A fitted model's guesses for materials that may not exist

ML-r2SCAN gives the (11$\bar{2}$0) facet of SrCu$_{9}$Ca$_{4}$ (R3c, No. 161) an E$_{surf}$ of 0.89 J m⁻².
ML-HSE06 predicts that BiCuSF$_{2}$ (Cmcm, No. 63) has a predicted electronic band gap of 2.23 eV.
ML-r2SCAN, quasi-harmonic to first order predicts that Ca$_{3}$MgIn$_{6}$Ir$_{2}$Pd (P$\bar{4}$m2, No. 115) has an average linear CTE at 300 K (r2SCAN) of 14.3 ×10⁻⁶ K⁻¹.
ML-HSE06 gives Na2Si2S5 (P21/m) a predicted electronic band gap of 4.15 eV.
ML-r2SCAN predicts that Ca$_{8}$TiSn$_{7}$N$_{16}$ (R$\bar{3}$m, No. 166) has a G of 113 GPa.
ML-r2SCAN+rVV10 gives amorphous Mg45Zr28N27 oxide (remark: a learned potential made the glass) a formation energy E$_{f}$ of -2.84 eV atom⁻¹.
an ML model of a dielectric-dependent hybrid + spin-orbit coupling predicts that SrZrO3/Ba0.5Pb0.5ZrO3 on Ba0.5Pb0.5ZrO3(001) (remark: this method failed a lab check) has an E$_{c}$(Ba$_{0.5}$Pb$_{0.5}$ZrO$_{3}$) - E$_{c}$(SrZrO$_{3}$) of -0.57 eV.
ML-r2SCAN+U gives the (011) facet of beta-RbMnCl$_{3}$·2H$_{2}$O (from the bulk band edges) a VBM depth below vacuum of 6.17 eV.
ML-r2SCAN+rVV10 gives Ba$_{2}$RuIrSi$_{2}$ (P$\bar{4}$m2, No. 115) a predicted electronic band gap of 0.00 eV.
ML-HSE06 predicts that the (210) facet of SeO$_{2}$ (Cmce, No. 64) (from the bulk band edges) has a VBM depth below vacuum of 8.24 eV.
ML-r2SCAN gives the (102) surface of Cs2TiTe2Se (P21) a VBM depth below vacuum of 4.10 eV.
ML-r2SCAN gives TbBi$_{3}$S$_{6}$ (R$\bar{3}$, No. 148) an enthalpy of formation of -0.90 eV atom⁻¹.
ML-r2SCAN predicts that the a-HfO$_{2}$/Zr$_{3}$Lu interface (remark: a learned potential made the glass) has a work of separation W$_{sep}$ without relaxation of 3.76 J m⁻².
ML-r2SCAN+rVV10 gives a film of Al$_{3}$Sc (111) on TaN-terminated ε-Fe2N-type Ta$_{2}$N ($\bar{1}$2$\bar{1}$1) (remark: this method failed a lab check) an ideal work of separation of 3.12 J m⁻².
ML-r2SCAN gives the Sb–Lu exchange defect in SrNi6Lu3Sb (P-6m2, No. 187) (charge: 0) an energy required to interchange two atoms on nearby lattice sites of 2.11 eV.
an ML model of the study of adsorption in HSE06 (starting from r2SCAN's structures) predicts that the (21$\bar{3}$0) facet of MgNb$_{3}$Ni$_{8}$As$_{5}$ (P$\bar{6}$, No. 174) has a hybrid-DFT (HSE06) adsorption energy for *N of -1.22 eV.
ML-r2SCAN predicts that amorphous Fe–Hf–B alloy (82 at.% Fe, 3 at.% Hf and 15 at.% B) (remark: a learned potential made the glass) has a formation energy E$_{f}$ of 0.05 eV atom⁻¹.
ML-r2SCAN+rVV10 predicts that C15H19NO5 (P-1) has an effective hole mass of 10.5 mₑ.
ML-r2SCAN+rVV10 with HSE06 band edges gives Bi(0001) on ZrO2-ended BaZrO3(001) (cubic perovskite structure) an n-type Schottky barrier height of 2.42 eV.
ML-r2SCAN+rVV10 with HSE06 band edges gives RhSi (110) on top of Gd$_{3}$BiO$_{3}$ (100) (remark: this method failed a lab check; 4f levels left out) an n-type Schottky barrier height of 0.96 eV.
ML-r2SCAN gives Ru$_{2}$B$_{3}$ on a Si (001) substrate an interface energy E$_{int}$ of 1.02 J m⁻².
ML-DD-RSH-CAM predicts that V$_{\mathrm{O}}$ in La$_{3}$GaO$_{6}$ (Cmc2$_{1}$, No. 36) (remark: further charges may be stable) has a (+1/0) charge transition level above the VBM of 5.50 eV.
ML-r2SCAN+rVV10 gives Ca$_{3}$SiO (110) grown on BaSnO$_{3}$ (100) (remark: this method failed a lab check) an ideal work of separation of 2.48 J m⁻².
ML-r2SCAN+rVV10 gives the (001) facet of Y$_{2}$Te$_{5}$ (Cmcm, No. 63) a workfunction of 5.23 eV.